Machine-learning estimates, not calculations

With ML-HSE06, we obtain for Re at a Hf site paired with an extra, interstitial N atom in monoclinic HfO2 a stabilization energy of the pair in Re_Hf(-1) + N_i(-3) → Re_Hf–N_i(-4) of -0.04 eV.
With ML-HSE06, we obtain for the 1NN complex of Cl at a site normally held by Si with the Sb-on-C substitution in 4H-SiC [P63mc] (remark: shallow levels aren't counted) an energy of the +3/+2 transition above the valence band top of 0.4 eV.
Calculations on an extra, interstitial copper atom beside tantalum substituting for aluminum in alpha-Al2O3 [R-3c] with ML-estimated HSE06 yield a binding energy of the pair in charge state -1 of 2.12 eV.